In2Hg3S6 (R3) was studied in ML-r2SCAN+rVV10, where its Young's modulus of elasticity equals 36.4 GPa.

Within ML-r2SCAN meta-GGA, Zn2Rh3Ge2 (C2) is found to have a density of electronic states at εF of 0.411 per eV per atom.

PbTc3Co3AlO12 (Pc) was studied in ML-r2SCAN+U, where its VB1–VB2 splitting in the spin channel of the VBM equals 0.009 eV.

ZrNb2Fe3 (P4/mmm) was studied in ML-r2SCAN meta-GGA, where its P-wave velocity VP equals 5.31 km/s.

A neutral N vacancy in BaCaInN (R3m) (N-rich) was studied in ML-r2SCAN meta-GGA, where its E_f (unrelaxed) equals 2.12 eV.

Within ML-r2SCAN meta-GGA, O3Ni7 (Im-3m) is found to have a second-order elastic constant C11 of 249 GPa.

Within ML-r2SCAN + spin-orbit coupling, Y2O2S (I4/mmm) is found to have a CB spin splitting of 0.0 meV.

MoLi6N4 (P42/nmc) was studied in ML-r2SCAN shifted to the HSE06 gap, where its RI (long-wavelength limit) equals 2.24.

GaSc (Pm-3m) was studied in ML-r2SCAN+rVV10, where its density equals 5.17 g/cc.

Within ML-r2SCAN+U shifted to the HSE06 gap, Sn2VN3 (P-3m1) is found to have a maximum theoretical PV efficiency for a 0.5-micrometer-thick absorber (direct absorption only) of 13.0 %.

Within ML-r2SCAN with HSE06 band edges, Dy replacing Zn in zinc(II) sulfide (P63mc) (remark: further charges may be stable; 4f levels left out) is found to have an Ec − ε(1+/0) of 0.09 eV.

ZrCuBa2O5 (Cmc21) was studied in ML-r2SCAN meta-GGA, where its second-order elastic constant C12 equals 67 GPa.